ML-HSE predicts that LiGa3Ni7S2O18 [P21/m] has an optical dielectric constant of 3.62.
ML-r²SCAN gives Al2Ge5O13 [P-1] an electronic dielectric permittivity ε_el (r2SCAN meta-GGA) of 3.69.
ML-HSE gives SrFeC3 [P-1] an optical dielectric constant of 9.6.
ML-r²SCAN predicts that Mg2CdSeS2 [#36] has an electronic dielectric permittivity ε_el (r2SCAN meta-GGA) of 4.41.